# Output of a DFT surrogate (not calculations)

ML-r2SCAN meta-GGA gives Mg5Rh3 [Fmmm, No. 69] a ⟨ε2^inter⟩ (800–2500 nm) of 33. ML-r2SCAN meta-GGA predicts that Rh2ZrCu [P4/mmm, No. 123] has a ρ0 × λ of 11 ×10⁻¹⁶ Ω m². ML-r2SCAN meta-GGA predicts that Mg7Si31SnC30 [R-3m, No. 166] has an estimated smallest direct band-gap energy Eg,dir of 1.4 eV. ML-r2SCAN+U gives Cr2Te3 (dichromium tritelluride) [C2/m, No. 12] an energy by which FM order is favored over the best competing order of 15 meV per magnetic atom. ML-r2SCAN meta-GGA predicts that MgZn2Ga5 [Immm] has an imaginary dielectric function ε2 (interband only) at 1.5 eV of 57. ML-r2SCAN meta-GGA gives Ir3SnC4 [P4/nmm, No. 129] an imaginary dielectric function ε2 (interband only) at 1 eV of 19. ML-r2SCAN with spin–orbit coupling predicts that Tl2TiB2O6 [R-3m, No. 166] has a SOC-induced valence-band spin splitting of 0.0 meV. ML-r2SCAN+rVV10 shifted to the HSE06 gap gives RbK2Au3P2 [R-3m] an ordinary refractive index at 589 nm of 3.9. ML-r2SCAN with spin–orbit coupling gives YCaLiF6 [P-31c, No. 163] a linear spin-splitting coefficient of the conduction band of 0.000 eV Å. ML-r2SCAN meta-GGA predicts that GaPt4La2Sb3 [Cmcm, No. 63] has a ħω_p,min of 2.9 eV. ML-r2SCAN+U predicts that TlVO(PO4) [P212121] has a transverse acoustic velocity of 2.2 km/s. ML-r2SCAN meta-GGA predicts that KLuW2O8 (potassium lutetium double tungstate) [C2/c, No. 15] has a stiffness matrix element C13 of 77 GPa. ML-r2SCAN+rVV10 and r2SCAN predicts that Al4TaCs3As2Se7 [P1, No. 1] has an effective mass of the hole polaron of 2.9 m_0. ML-r2SCAN meta-GGA predicts that Ta2TiO6 [P-1, No. 2] has an atomization energy per atom of 7.2 eV atom⁻¹. ML-r2SCAN meta-GGA predicts that Zn2AcBaGe2 [P4/mmm, No. 123] has a R(633 nm) of 47 %. ML-r2SCAN meta-GGA gives Mn3Ni8AsIr12 [Cm, No. 8] a DOS(EF) of 0.8 per eV per atom.